cubic CrHf7O16 [I4132] was studied in ML-r2SCAN+U and HSE06, where its stiffness coefficient c12 equals 159 GPa.
monoclinic Fe2Mg2Nb [C2/c] was studied in ML-DFT (r2SCAN), where its stiffness coefficient c12 equals 52 GPa.
monoclinic BaGd2MgO5 [Cc] was studied in ML-DFT (r2SCAN), where its stiffness coefficient c12 equals 76 GPa.
Within ML-DFT (r2SCAN), orthorhombic AgGe2Hf4Zn [Amm2] is found to have a stiffness coefficient c12 of 110 GPa.
rhombohedral BaFe5IrSc2 [R3m] was studied in ML-DFT (r2SCAN), where its stiffness coefficient c12 equals 63 GPa.
tetragonal BaCoGa6 [P4/mmm] was studied in ML-DFT (r2SCAN), where its stiffness coefficient c12 equals 38 GPa.
Within ML-DFT (r2SCAN), tetragonal Ga3Mg2 [P4/nmm] is found to have a stiffness coefficient c12 of 41 GPa.
Within ML-DFT (r2SCAN), TiTa2AlC2 [P4mm] is found to have a stiffness coefficient c12 of 138 GPa.
Within ML-DFT (r2SCAN), rhombohedral B2Y3Zr [R-3m] is found to have a stiffness coefficient c12 of 39 GPa.
trigonal HfInNbO6 [P-31c] was studied in ML-DFT (r2SCAN), where its stiffness coefficient c12 equals 163 GPa.
tetragonal CeCoP2 [P4/nmm] was studied in ML-DFT (r2SCAN), where its stiffness coefficient c12 equals 56 GPa.
rhombohedral BiGa3Ni8W4 [R-3m] was studied in ML-DFT (r2SCAN), where its stiffness coefficient c12 equals 164 GPa.
Ag2Ga2Al3 [P-1] was studied in ML-DFT (r2SCAN), where its stiffness coefficient c12 equals 67 GPa.
Within ML-DFT (r2SCAN), trigonal Al2C2CrN3 [P3m1] is found to have a stiffness coefficient c12 of 104 GPa.
tetragonal GdIn4Mo2 [I4/mmm] was studied in ML-DFT (r2SCAN), where its stiffness coefficient c12 equals 81 GPa.
hexagonal MnNiP2PdRh [P-62m] was studied in ML-DFT (r2SCAN), where its stiffness coefficient c12 equals 140 GPa.